Machine-learning estimates, not calculations

Crystal  Theory  Work of separation [J/m²]
tetragonal Hf2Si (101) deposited on orthorhombic Nb2C (100)  ML-r2SCAN+rVV10  4.21
tetragonal CuAl2 (110) deposited on cubic Sc3InN (111)  ML-r2SCAN+rVV10  2.59